Crystal, Symmetry, System, Theory, Remark, Result
(001)-oriented IrLa2Si3 surface, Fmmm, -, ML-r2SCAN meta-GGA, -, vacuum work function 2.1 eV
U2ScYN6, C2/c, -, ML-r2SCAN meta-GGA, -, average electron effective mass 5 m₀
Bi2MgF12, P-1, -, ML-r2SCAN+rVV10, -, effective mass of holes 22 m₀
Bi4MnS7, Cm, "(010) surface, from the bulk band edges", ML-r2SCAN+rVV10, -, ionization potential (IP) 5.2 eV
ordered Ga0.75Al0.25P, I-42m, O dopant on a P site, ML-r2SCAN with HSE06 band edges, further charges may be stable, ε(0/1-) − E_v 1.6 eV
(110)-oriented CoFeZrGe2 surface, P4/mmm, -, ML-r2SCAN meta-GGA, -, vacuum work function 4.3 eV
K2ZrV2O8, Pbca, -, ML-r2SCAN meta-GGA, -, effective mass of holes 12 m₀
Ca2Al2GeO7, P-421m, -, ML-r2SCAN meta-GGA, -, average electron effective mass 0.5 m₀